# A fitted model's guesses for possibly hypothetical materials

## Au(110)/SrIn2O4(101) interface, fit 4
ML-r²SCAN+rVV10 with HSE06 band edges results
remark: this method failed a lab check
electron barrier: 0.93 eV

## Fm-3m Al(100) on R-3m Ca2PI(0001)
ML-r²SCAN+rVV10 with HSE06 band edges results
remark: this method failed a lab check
electron barrier: 0.96 eV

## NbAs(001)/CaAl4O7(11-1) interface
ML-r²SCAN+rVV10 with HSE06 band edges results
remark: this method failed a lab check
electron barrier: 1.43 eV

## tetragonal MoO2(100)/CaAgAs(0001) interface
ML-r²SCAN+rVV10 with HSE06 band edges results
remark: this method failed a lab check
electron barrier: 0.53 eV

## Zn(0001)/PbSb2O6(11-20) interface
ML-r²SCAN+rVV10 with HSE06 band edges results
remark: this method failed a lab check
electron barrier: 0.90 eV

## P-3m1 Sc2C(0001) on R-3c Al2O3(0001)
ML-r²SCAN+rVV10 with HSE06 band edges results
remark: this method failed a lab check
electron barrier: 2.80 eV

## YPd3(110)/orthorhombic Ga2S3(001) interface
ML-r²SCAN+rVV10 with HSE06 band edges results
remark: this method failed a lab check
electron barrier: 0.79 eV

## P-3m1 HfTe2(0001) on Pm-3m RbCaF3(100)
ML-r²SCAN+rVV10 with HSE06 band edges results
remark: this method failed a lab check
electron barrier: 5.18 eV

## NiSi2(111)/cubic ZrO2(111) interface
ML-r²SCAN+rVV10 with HSE06 band edges results
remark: this method failed a lab check
electron barrier: 0.95 eV

## LaS(100)/BeSe(110) interface, fit 2
ML-r²SCAN+rVV10 with HSE06 band edges results
remark: this method failed a lab check
electron barrier: 0.64 eV

## Fm-3m Rh(100) on P2/c ScNbO4(010)
ML-r²SCAN+rVV10 with HSE06 band edges results
remark: this method failed a lab check
electron barrier: 1.45 eV

## MoSi2(001)/NaBr(100) interface
ML-r²SCAN+rVV10 with HSE06 band edges results
remark: this method failed a lab check
electron barrier: 2.61 eV

## Ta2GaC(0001)/Bi2MoO6(100) interface
ML-r²SCAN+rVV10 with HSE06 band edges results
remark: this method failed a lab check
electron barrier: 0.34 eV

## Fm-3m Ir(100) on P-62m CaAgAs(10-10)
ML-r²SCAN+rVV10 with HSE06 band edges results
remark: this method failed a lab check
electron barrier: 0.00 eV

## CoSn2(110)/NbO2(100) interface
ML-r²SCAN+rVV10 with HSE06 band edges results
remark: this method failed a lab check
electron barrier: 0.50 eV

## Fm-3m Cu(100) on C2/c LuNbO4(010)
ML-r²SCAN+rVV10 with HSE06 band edges results
remark: this method failed a lab check
electron barrier: 0.61 eV